Surrogate-model predictions for materials that may not exist:

crystal & method & work per unit area to rigidly separate the interface [J/m²] \\
\hline
Pb (111)/1L-α-In$_2$Se$_3$ (octahedral In down) junction & ML-r2SCAN+rVV10 & 0.52 \\
As (0001)/1L-PtS$_2$ junction & ML-r2SCAN+rVV10 & 0.28 \\
Ag (110)/1L-ZrSe$_2$ junction & ML-r2SCAN+rVV10 & 0.89 \\
monolayer InSe on NiSi2(110) & ML-r2SCAN+rVV10 & 0.33 \\
Al (111)/1L-MoSSe (Se side down) junction & ML-r2SCAN+rVV10 & 0.41 \\
Au (100)/1L-antimonene junction & ML-r2SCAN+rVV10 & 1.07 \\
Ti$_2$CCl$_2$/1L-TiS$_3$ junction & ML-r2SCAN+rVV10 & 0.28 \\
Sb (0001)/1L-WS$_2$ junction & ML-r2SCAN+rVV10 & 0.25 \\
Ti (0001)/1L-α-In$_2$Se$_3$ (octahedral In down) junction & ML-r2SCAN+rVV10 & 6.54 \\
Pb (110)/1L-BiOCl junction & ML-r2SCAN+rVV10 & 0.28 \\
PtTe/1L-MoSSe (S side down) junction & ML-r2SCAN+rVV10 & 0.34 \\
NiSi$_2$ (110)/1L-MoSe$_2$ junction & ML-r2SCAN+rVV10 & 0.37 \\
Ru (0001)/1L-BiOCl junction & ML-r2SCAN+rVV10 & 0.58 \\
Sc (0001)/1L-MoSSe (S side down) junction & ML-r2SCAN+rVV10 & 3.03 \\
monolayer ZrS2 on TiN(100) & ML-r2SCAN+rVV10 & 1.13 \\
Sb (0001)/1L-PbI$_2$ junction & ML-r2SCAN+rVV10 & 0.19 \\
monolayer WSi2N4 on Zn(0001) & ML-r2SCAN+rVV10 & 0.38 \\
monolayer Bi2Te3 on MoSi2(110) & ML-r2SCAN+rVV10 & 1.14 \\
NbC (100)/1L-MoSi$_2$N$_4$ junction & ML-r2SCAN+rVV10 & 0.46 \\
1T-TaSe$_2$/1L-BiOI junction & ML-r2SCAN+rVV10 & 0.24 \\
W (110)/1L-GaSe junction & ML-r2SCAN+rVV10 & 1.78 \\
VSe$_2$/1L-ZrNCl junction & ML-r2SCAN+rVV10 & 0.24 \\
monolayer PtS2 on Nb(110) & ML-r2SCAN+rVV10 & 5.05 \\
Pb (110)/1L-MoSi$_2$N$_4$ junction & ML-r2SCAN+rVV10 & 0.29 \\
Sc (10$\bar{1}$0)/1L-SnSe junction & ML-r2SCAN+rVV10 & 4.34 \\
monolayer WSSe (Se side down) on Rh(110) & ML-r2SCAN+rVV10 & 1.41 \\
Re (10$\bar{1}$0)/1L-InSe junction & ML-r2SCAN+rVV10 & 4.04 \\
graphite/1L-GaTe junction & ML-r2SCAN+rVV10 & 0.26 \\
monolayer SnSe2 on NbSe2 & ML-r2SCAN+rVV10 & 0.25 \\
monolayer GaSe on Ta2Se & ML-r2SCAN+rVV10 & 0.28 \\
In (001)/1L-MoSSe (S side down) junction & ML-r2SCAN+rVV10 & 0.45 \\
HfTe$_2$/1L-PtTe$_2$ junction & ML-r2SCAN+rVV10 & 0.25 \\